Estimates, from a fitted model

Columns: ML-estimated total thermal conductivity [W/(m K)]; ML-estimated Debye temperature θ_D [K]; ML-estimated linear thermal expansion coefficient [10⁻⁶ K⁻¹]; ML-estimated highest phonon frequency [cm-1]; ML-estimated shear modulus [GPa]
Eu2YSbO6 = 2.6 354 8.8 656 53
PrZn3As3 = 2.2 286 12.5 235 38
MgSeO4 = 5.2 482 12.5 976 46
KCaF3 [No. 221] = 4.4 419 20.7 374 28
Li7Lu2CrBi2F22 = 1.2 355 18.7 607 32
Sr3Al2Ge3O12 = 4.1 569 7.4 882 80
Cs3Sb7Sn = 0.60 129 25.8 197 9
Tl3Te4 = 0.42 108 22.7 153 7.9
Al2Tl7Ag9Te17 = 0.33 131 19.6 255 12
Dy2SiO2N2 = 4.2 409 6.4 1030 64
Ag9AsP21Si4 = 1.4 327 10.0 563 35
GeHgO3 = 4.4 286 9.5 746 35
CdKP = 3.5 259 22.6 254 22
Na3MoN3 = 4.1 389 23.5 930 27
Ga2Fe2HgTe7 = 1.1 183 11.0 250 18
Er2PtAs2 = 2.4 255 11.1 216 49
HgS3 = 1.2 165 20.1 467 12
LiBiTiO4 = 1.5 375 11.1 832 42
Tl3AgO2 [No. 14] = 1.1 122 18.9 402 11
Zn0.7Mg0.3WO4 = 2.8 388 8.3 914 56
IrB4 = 30 557 6.4 981 160
Tl3AgSe2 = 0.35 116 23.2 147 11
CeRuO4 = 5.2 446 7.8 683 69
Mg0.8Ca0.2SiN2Yb0.02O0.03 = 9 797 4.7 1029 100
In4S3 = 1.0 225 15.6 284 20
Ge0.93Sn0.07 = 10 340 6.4 293 45
GaTe6As5 = 1.0 203 17.4 201 21
S3Tm = 3.5 260 12.1 479 30
ZrIrP = 7.1 377 8.2 373 110
K0.09Cs0.91PF6 = 1.2 176 34.7 851 6.2
Ba3NaTaO6 = 1.2 310 14.6 732 44
Zr3Rh3Sb4 = 4.6 308 9.7 253 62